compound & space group & functional & free-carrier plasma frequency [eV] \\
\hline
La18V9Te3S26 & R-3m, No. 166 & ML-r²SCAN & 1.16 \\